Values estimated by a neural network for materials that may not exist.

| Formula | Space group | Theory | Result |
|---|---|---|---|
| La3Pr3Te10 | P21/c | ML-r2SCAN+rVV10, quasi-harmonic to first order | mean linear thermal expansion at 300 K by r2SCAN 12.9 10⁻⁶/K |
| Mg8UO4(SO4)7 | Cmm2 | ML-r2SCAN, quasi-harmonic to first order | mean linear thermal expansion at 300 K by r2SCAN 13.3 10⁻⁶/K |
| monoclinic La7ZrW4Sr16 | No. 6 | ML-r2SCAN, quasi-harmonic to first order | mean linear thermal expansion at 300 K by r2SCAN 14.4 10⁻⁶/K |
| Zn23N16 | P1 | ML-r2SCAN, quasi-harmonic to first order | mean linear thermal expansion at 300 K by r2SCAN 10.2 10⁻⁶/K |
| hexagonal VRhGa | No. 194 | ML-r²SCAN | mean linear thermal expansion at 300 K 10.4 ppm/K |
| Hf8Mn | I4/mmm | ML-r2SCAN+rVV10, quasi-harmonic to first order | mean linear thermal expansion at 300 K by r2SCAN 7.6 10⁻⁶/K |
| tetragonal Re3B2 | No. 127 | ML-r²SCAN | mean linear thermal expansion at 300 K 5.3 ppm/K |
| Sc3AlC | Pm-3m | ML-r²SCAN | mean linear thermal expansion at 300 K 7.4 ppm/K |
| monoclinic LaAgZnAs2 | No. 10 | ML-r2SCAN+rVV10, quasi-harmonic to first order | mean linear thermal expansion at 300 K by r2SCAN 13.7 10⁻⁶/K |
| Ag3Al | Pmmn | ML-r2SCAN, quasi-harmonic to first order | mean linear thermal expansion at 300 K by r2SCAN 20.2 10⁻⁶/K |
| rhombohedral ZnBiSb | No. 166 | ML-r2SCAN, quasi-harmonic to first order | mean linear thermal expansion at 300 K by r2SCAN 15.0 10⁻⁶/K |
| tetragonal ZrPt12 | No. 139 | ML-r²SCAN | mean linear thermal expansion at 300 K 8.9 ppm/K |